These calculated values have been blurred a little, so none is exact.

Approximate r2SCAN (Ansatz, on VASP's structure) puts the segregation energy relative to the bulk for B for Si in plane 4 (site 3, with 4 Si as neighbours) at a contact of amorphous Ti0.50Si0.50 on Si, sample 6 at -0.5 eV.
With approximate r2SCAN (VASP, relaxed), the segregation energy relative to the bulk for B for Si in plane 2 (site 1, with 4 Si as neighbours) at a contact of amorphous Ti0.50Si0.50 on Si, sample 14 is about -0.71 eV.
For the segregation energy relative to the bulk of the Sn-doped a-Ti₀.₅₀Si₀.₅₀/Si contact (sample 14, dopant on Si site 1 in plane 4, with 4 Si neighbors), approximate HSE06 + SOC yields about -0.13 eV.
Q: What is the approximate r2SCAN (VASP, relaxed, k points: 4) segregation energy relative to the bulk for B_Si at the a-Ti₀.₅₀(Si,Ge)0.50/Si₀.₅Ge₀.₅ contact (sample 1, plane 1, site 1, neighbors: 1 Ti, 1 Ge, 3 Si)? A: -0.54 eV.
The approximate HSE06 + SOC functional places the segregation energy relative to the bulk for the Si₀.₅Ge₀.₅/amorphous Ti₀.₅₀(Si,Ge)0.50 interface (sample 4) with Ga in place of Si at site 1 of layer 3 (neighboring atoms: 3 Ge and 1 Si) at about -0.69 eV.
With the approximate r2SCAN (VASP, relaxed) functional, the segregation energy relative to the bulk for Si₀.₅Ge₀.₅ contacted by an amorphous Ti₀.₃₃(Si,Ge)0.67 film containing gallium on germanium site 6 (adjacent to 3 Ti, 1 Ge and 2 Si, sample 3) works out to about -0.82 eV.
When the Sb-doped a-Pt₀.₅₀Si₀.₅₀/Si contact (sample 1, dopant on Si site 1 in plane 4, with 4 Si neighbors) is treated with approximate r2SCAN (Ansatz, on VASP's structure), the segregation energy relative to the bulk is -0.6 eV.
The approximate r2SCAN (VASP, relaxed) prediction for the segregation energy relative to the bulk of Al for Ge in plane 3 (site 3, with 3 Ge and 1 Si as neighbours) at a contact of amorphous Ti0.33(Si,Ge)0.67 on Si0.5Ge0.5, sample 4 is about -0.63 eV.
For the segregation energy relative to the bulk for the Se-doped a-Ni₀.₅₀Si₀.₅₀/Si contact (sample 4, dopant on Si site 2 in plane 2, with 4 Si neighbors), the approximate r2SCAN (Ansatz, on VASP's structure) value is -1.30 eV.
Going by approximate r2SCAN (Ansatz, on VASP's structure), the segregation energy relative to the bulk for the Ga-doped a-Ti₀.₅₀Si₀.₅₀/Si contact (sample 26, dopant on Si site 1 in plane 3, with 4 Si neighbors) should be about -1.10 eV.
In the approximate HSE06 + SOC description of Sb for Si in the film (site 1, with 4 Ti and 3 Ge as neighbours) at a contact of amorphous Ti0.62(Si,Ge)0.38 on Si0.5Ge0.5, sample 3, the segregation energy relative to the bulk is about -0.60 eV.
